To the reader: each result here is what a machine-learned model estimates the named functional would give, not a calculation or measurement. Some random noise has been added.

The surrogate r2SCAN+rVV10 value of the relaxed work of separation (impurity left on the energetically preferred surface) for the Bi (0001)/NiSi2 (110) junction incorporating 6.5e14 atoms/cm² of P (remark: this method has passed no lab check, and failed one on pairs that react) is 0.62 J/m2.
Applied to Sc on Ge's site next to interstitial Al in zinc-blende SiGe (F-43m, an ordered alloy), surrogate HSE06 gives the E$_{bind}$ for neutral pair from neutral constituents (> 0 is attractive) as about 3.9 eV.
In the case of a single Bi atom replacing Si at the buried interface of Al-covered Si (110) (remark: an idealized interface), the interface segregation energy (lowest-energy interface site minus semiconductor bulk site) from surrogate r2SCAN is about -1.5 eV.
Property: best-site segregation energy; system: P on the Si sublattice at the junction of YGa2 and SiGe (110) (remark: an idealized interface); surrogate r2SCAN value: about -1.6 eV.
For a system consisting of the complex formed by Br at the O position and F at the O position (Br_O–F_O) in θ-Al2O3 (C2/m, no. 12), the surrogate HSE06 binding energy of the complex (neutral pair from neutral constituents, positive means attraction) is -0.7 eV.
With surrogate r2SCAN, the work of adhesion (energy per area to part the interface into relaxed surfaces, leaving the impurity where the energy is lower) for Rh (001) on ZrSiO4 (101) with a sheet density of 7.6e14 C atoms per cm² where the two meet (remark: not checked against measurements) is 0.7 J/m2.
